Machine-learning estimates, not calculations

compound & method & remark & work of separation [J/m²] \\
\hline
LaSn$_3$(110)/Ca$_3$GeO(121) interface & ML-estimated r2SCAN+rVV10 & this method failed a lab check: work of separation & 1.4 \\
Cmcm SnSe(010) on P63/mmc SrAgP(10-10) & ML-estimated r2SCAN+rVV10 & - & 0.6 \\
I-4 ZnIn2Se4(001) on Fm-3m NaCl(110) & ML-estimated r2SCAN+rVV10 & - & 0.5 \\
V$_3$B$_4$(001)/Bi(01$\bar{1}$2) interface & ML-estimated r2SCAN+rVV10 & - & 2.8 \\